Estimated by a model fitted to DFT

wurtzite AlN, complex of one W atom in place of a host Al atom and an extra H atom between lattice sites at nearest-neighbour separation / ML-predicted HSE06 (remark: shallow levels aren't counted) / E_C − ε(+4/+2) 4.62 eV
zinc-blende GaAs, substitutional Cu on the Ga sublattice next to a Cr_i interstitial / estimated HSE06 (remark: shallow levels aren't counted) / 0/-1 transition level relative to the CBM (downward) 0.54 eV
silicon, complex of one Mn atom in an interstitial position and Re occupying one Si site at nearest-neighbour separation / ML-predicted HSE06 (remark: shallow levels aren't counted) / depth of the +1/0 level below the CBM 0.39 eV
4H-SiC (P63mc), nearest-neighbour pair of the Sn_Si substitutional defect and a single Br atom replacing Si / ML-predicted HSE06 (remark: shallow levels aren't counted) / transition level below conduction band (+1/0) 0.83 eV
baddeleyite-type HfO2, Be_Hf-Sc_Hf pair / surrogate HSE06 (remark: shallow levels aren't counted) / transition level below conduction band (+1/0) 5.05 eV
rock-salt MgO, single Cd atom replacing Mg paired with the Zr-on-Mg substitution at nearest-neighbour distance / ML-HSE06 (remark: shallow levels aren't counted) / 0/-1 transition level relative to the CBM (downward) 0.29 eV
wurtzite GaN, 1NN complex of interstitial Li with an extra H atom between lattice sites / ML-estimated HSE06 (remark: shallow levels aren't counted) / +2/0 transition level relative to the CBM (downward) 0.99 eV
β-Si3N4, nearest-neighbour configuration of interstitial Mn and the P_Si substitutional defect / ML-HSE06 (remark: shallow levels aren't counted) / transition level below conduction band (+3/+2) 4.98 eV
hafnon (HfSiO4), Ga_O substitution beside Fe at a Si site / surrogate HSE06 (remark: shallow levels aren't counted) / depth of the +5/+4 level below the CBM 6.98 eV
2H-WS2 (P63/mmc), Li on W's site next to interstitial H / ML-HSE06 (remark: shallow levels aren't counted) / 0/-1 level below the conduction band minimum 1.21 eV
2H-WSe2 (P63/mmc), chlorine replacing a selenium atom next to substitutional magnesium on the tungsten sublattice / ML-predicted HSE06 (remark: shallow levels aren't counted) / 0/-1 thermodynamic level below the CBM 1.13 eV
hexagonal La2O3, C on La's site next to Y on La's site / ML-HSE06 (remark: shallow levels aren't counted) / transition level below conduction band (+3/+2) 4.8 eV
zircon, ZrSiO4, Mo on Zr's site next to interstitial Mn / surrogate HSE06 (remark: shallow levels aren't counted) / charge transition level (+2/+1) below the conduction band minimum 3.35 eV
α-Al2O3, first-neighbour pair formed by a single Ni interstitial and substitutional Ge on the Al site / ML-estimated HSE06 (remark: shallow levels aren't counted) / transition level below conduction band (+2/+1) 4.63 eV
crystalline InGaZnO4, with Ga and Zn ordered in rows, Cd at a site normally held by In with In on the Zn sublattice as its nearest neighbour / ML-predicted HSE06 (remark: shallow levels aren't counted) / charge transition level (+1/0) below the conduction band minimum 2.72 eV
antiferrodistortive SrTiO3, substitutional magnesium on the strontium sublattice next to molybdenum substituting for strontium / ML-predicted HSE06 (remark: shallow levels aren't counted) / transition level below conduction band (+1/0) 0.19 eV